Output of a DFT surrogate:

Task: estimate the ML-r2SCAN+rVV10 and r2SCAN result for SrLiAuGeS4 in C2.
Answer: abs(d_h) 1.23 pC/N

Task: estimate the ML-r²SCAN result for RbGeIO6 in P312.
Answer: abs(d_h) 0.00 pC/N

Task: estimate the ML-r²SCAN result for MgZnSnO4 in P4_322.
Answer: abs(d_h) 0.00 pC/N

Task: estimate the ML-r²SCAN result for Ca2Mg2CdO5 in I-4m2.
Answer: abs(d_h) 1.47 pC/N

Task: estimate the ML-r2SCAN and PBEsol+U result for ZrFe2Se4 in Cm.
Answer: abs(d_h) 3.59 pC/N

Q: What does ML-r²SCAN give for MgSrS2 in P-4m2?
A: The abs(d_h) is 0.36 pC/N.

Q: What does ML-r2SCAN+rVV10 and r2SCAN give for CdY2Te3Se in P1?
A: The abs(d_h) is 1.11 pC/N.

Q: What does ML-r²SCAN give for PtVGeSe4 in I-4?
A: The abs(d_h) is 0.35 pC/N.

Q: What does ML-r2SCAN+rVV10 and r2SCAN give for C6H8BKN4 in Cmc21?
A: The abs(d_h) is 1.56 pC/N.

Q: What does ML-PBEsol+U give for TiWTeS6 in P42nm?
A: The abs(d_h) is 3.20 pC/N.

Task: estimate the ML-PBEsol+U result for NiAlTeO6 in P4_2nm.
Answer: abs(d_h) 0.33 pC/N

Q: What does ML-r²SCAN give for AgZnAlS3 in Cm?
A: The abs(d_h) is 0.56 pC/N.

Task: estimate the ML-r2SCAN+rVV10 and r2SCAN result for MgInAlTeS3 in P1.
Answer: abs(d_h) 1.17 pC/N

Q: What does ML-r2SCAN+rVV10 and r2SCAN give for ZnBe2S3 in Cc?
A: The abs(d_h) is 0.12 pC/N.

Task: estimate the ML-r²SCAN result for SrZrSi3O9 in P-6c2.
Answer: abs(d_h) 0.09 pC/N

Task: estimate the ML-r²SCAN result for TeMo2SeO12 in Amm2.
Answer: abs(d_h) 6.74 pC/N